ML estimates for possibly hypothetical materials

When the (110) surface of RuB2 (Pmmn) is calculated with ML-DFT-r2SCAN, the adsorption energy E<sub>ads</sub> of Cl at the r2SCAN level is -1.37 eV. When Co<sub>3</sub>Ni<sub>4</sub>AsSe<sub>9</sub>(100) surface (C2/m) is calculated with ML-RPBE, the H adsorption energy (RPBE) is 0.03 eV. We ran an ML model of the study of adsorption in HSE06 (starting from r2SCAN's structures) on AgYSiO<sub>5</sub>(100) surface (P-1) and found that its HSE06 ΔE<sub>ads</sub>(H) is -2.61 eV. When the (100) surface of SiVS (P213) is calculated with ML-RPBE, the ΔE_CO* (RPBE) is -0.80 eV.